Neural-network predictions for real and hypothetical materials.

[ML-r2SCAN+rVV10] CaAu2Bi3 [Pmc2_1, no. 26]: plasma frequency ωp = 3.30 eV
[ML-r2SCAN+rVV10] Ga(010)/V2O5(001) interface (remark: this method failed a lab check): interfacial cleavage energy = 1.07 J m-2
[ML-r2SCAN+rVV10] LaCuP2 [P4/nmm, no. 129], paired Cu-on-P and P-on-Cu antisites, charge: 0: swap energy ΔE_swap for two nearby atoms = 2.25 eV
[ML-r2SCAN+rVV10] P-3m1 Ti2O(0001) on Fddd RuGa2(001) (remark: this method failed a lab check): work of separation (WoS) = 4.50 J m-2
[ML-r2SCAN+U and HSE06] ScMoO4 [Pbcn]: ε∞ = 5.92
[ML-r2SCAN+U and HSE06] AlInCrF6 [C2]: low-frequency dielectric constant = 10.4
[ML-r2SCAN+rVV10] Ba2BeAs2 [Ibam]: electron band mass = 0.48 m0
[an ML model of a learned potential] amorphous GeSbTe (atomic ratio Ge:Sb:Te = 40:11:49): density = 5.59 g/cm^3
[ML-r2SCAN+rVV10 with HSE06 band edges] Pd(001)/HfSiO4(101) interface: Schottky barrier to the conduction band = 4.31 eV
[ML-r²SCAN] Nb4SiN3 [P63/mmc], (10-10) surface: E_surf = 1.73 J m-2
[ML-r2SCAN+rVV10 with HSE06 band edges] RbHoS2(0001) (R-3m)/Sr3Ti2O7(001) (I4/mmm) (remark: 4f levels left out): valence band step from Sr3Ti2O7 to RbHoS2 = 2.14 eV
[ML-r²SCAN] amorphous La–Si–O–N (30.5 at.% La, 10.7 at.% Si, 41.7 at.% O and 17 at.% N) (remark: a learned potential made the glass): predicted energy gap including band tails = 2.83 eV